# Approximate values from a learned model for materials that may not exist

| crystal | symmetry | functional | clamped-ion dielectric permittivity ε(∞) |
|---|---|---|---|
| tetragonal Bi2TeO6 | P4_2/mnm | ML-HSE | 5.18 |
| orthorhombic TiGe8O18 | Pca2_1 | ML-r2SCANh | 4.07 |
| monoclinic K4Zn4Cu2Te5S2 | P2_1 | ML-r2SCAN and r2SCAN+rVV10 | 5.93 |
| tetragonal Mg2AlGe2P5 | I-4 | ML-HSE | 7.90 |
| SrBaBeAs2 | Cmc21 | ML-HSE | 8.1 |
| triclinic Ba4Sm4ZnO11 | P-1 | ML-HSE | 3.88 |
| orthorhombic K2SnTeO5 | I2_12_12_1 | ML-r²SCAN | 3.46 |
| Ca3MgSi2O8 | Pmc21 | ML-HSE | 2.77 |